Neural-network predictions for possibly hypothetical materials (not first-principles results)

Fe₅(SO₃)₆Cl₂ (No. 1)
functional: ML-r2SCAN+U+rVV10 shifted to the HSE06 gap
birefringence at 589 nm: 0.124

CaIn₂ZrO₆ (No. 146), T = 300 K
functional: ML-r²SCAN
heat capacity weighted anharmonic linewidth percent of frequency: 1.94

La₄Nb₃Al (No. 123)
functional: ML-r²SCAN
permittivity at 633 nm (ε2): 24.7

Sr₄MgO₅ (No. 87), neutral O vacancy defect, under oxygen-rich conditions
functional: ML-r²SCAN
change of net moment: 0.00 μB